Surrogate-model predictions

cubic Mo3Ge (100) on tetragonal ZnP2 (001) by estimated r2SCAN+rVV10 (remark: this method failed a lab check: work of separation) -> work of separation 2.71 J/m²
Pb (111) in contact with CoSi (110) (FeSi type) by estimated r2SCAN+rVV10 (remark: this method has passed no lab check, and failed one on pairs that react) -> work of separation 1.29 J/m²
tetragonal BaS3 (100) on hexagonal GaN (10-10) by estimated r2SCAN+rVV10 -> work of separation 0.74 J/m²
rhombohedral Ni3S2 (10-11) on rhombohedral MoS2 (0001) by estimated r2SCAN+rVV10 (remark: this method failed a lab check: work of separation) -> work of separation 0.51 J/m²
orthorhombic Cr3C2 (001) on hexagonal CuS (0001) by estimated r2SCAN+rVV10 -> work of separation 3.66 J/m²
Im-3m V(100) on Pbca PdSe2(001) by estimated r2SCAN+rVV10 (remark: this method failed a lab check: work of separation) -> work of separation 3.42 J/m²
Ni (001) in contact with KBr (110) (rock salt type) by estimated r2SCAN+rVV10 (remark: this method failed a lab check: a work of adhesion's change between two substrates) -> work of separation 0.56 J/m²
P63/mcm Zr5Si3(0001) on P63/mmc PtSb(10-11) by estimated r2SCAN+rVV10 -> work of separation 3.69 J/m²
cubic Na (111) on cubic GeTe (110) by estimated r2SCAN+rVV10 (remark: this method failed a lab check: work of separation) -> work of separation 0.92 J/m²
orthorhombic ZrGeTe4 (010) on orthorhombic BaCu2Se2 (100) by estimated r2SCAN+rVV10 -> work of separation 0.7 J/m²
I4/mmm Ba2ZnN2(001) on Pm-3m UO3(100) by estimated r2SCAN+rVV10 -> work of separation 2.58 J/m²
Fddd TiSi2(001) on R-3 ScCl3(0001) by estimated r2SCAN+rVV10 (remark: this method failed a lab check: work of separation) -> work of separation 0.33 J/m²